amorphous 50.3TiO2–17Y2O3–32.7ZrO2 (mol%) was studied in ML-r2SCAN with HSE06's shift (remark: a learned potential made the glass; this method failed a lab check), where its estimated Tauc bandgap E_g equals 4.36 eV.
A neutral vacant Mg site in In5 La6 Mg1 [No. 65] (Mg-rich growth conditions) was studied in ML-r²SCAN, where its defect formation enthalpy ΔH_f equals 0.71 eV.
amorphous W36B50P14 was studied in ML-r²SCAN (remark: a learned potential made the glass), where its formation energy per atom equals 0.04 eV atom⁻¹.
Within ML-r2SCAN+U+rVV10, LiCoCl3 [P21/m] is found to have a m_h* of 4.4 m_0.
A neutral vacant N site in Co2 N2 Zn1 [No. 12] (N-rich growth conditions) was studied in ML-r²SCAN, where its defect formation enthalpy ΔH_f equals 0.35 eV.
Within ML-PBEsol with spin–orbit coupling, Co3 Mn4 Ni1 P8 [No. 127] is found to have a room-temperature resistivity of 46.4 μΩ cm.
Within ML-r2SCAN+rVV10, Cs2 Hf1 Li2 Te4 [No. 21] is found to have a m_h* of 0.88 m_0.
the CaGe2/SiGe(001) interface was studied in ML-r2SCAN with HSE06 band edges (remark: this method failed a lab check), where its Schottky barrier height for electrons equals 0.50 eV.